Machine-learning estimates, not calculations

Ge(111)/Ba<sub>2</sub>PCl(0001) junction by surrogate r2SCAN+rVV10 => work of separation W<sub>sep</sub> 0.68 J/m²
R-3m RbErO2(0001) on P-4m2 AlInAs2(112) [zincblende (110)] by surrogate r2SCAN+rVV10 => work of separation W<sub>sep</sub> 0.3 J/m²
MoP(10-10)/Zr<sub>2</sub>Se(100) junction by surrogate r2SCAN+rVV10 => work of separation W<sub>sep</sub> 1.7 J/m²
MgB<sub>2</sub>(0001)/K<sub>2</sub>PtS<sub>2</sub>(011) junction by surrogate r2SCAN+rVV10 (remark: this method failed a lab check: work of separation) => work of separation W<sub>sep</sub> 0.74 J/m²
Mo(110)/CoAsS(100) junction by surrogate r2SCAN+rVV10 (remark: this method failed a lab check: work of separation) => work of separation W<sub>sep</sub> 3.21 J/m²
BaO<sub>2</sub>(110)/ZnSiN<sub>2</sub>(010) junction by surrogate r2SCAN+rVV10 => work of separation W<sub>sep</sub> 0.81 J/m²
Mo<sub>3</sub>Ge(110)/RhTe(10-10) junction by surrogate r2SCAN+rVV10 => work of separation W<sub>sep</sub> 3.12 J/m²
TmAu(100)/NaHF<sub>2</sub>(01-12) junction by surrogate r2SCAN+rVV10 (remark: this method failed a lab check: work of separation) => work of separation W<sub>sep</sub> 0.67 J/m²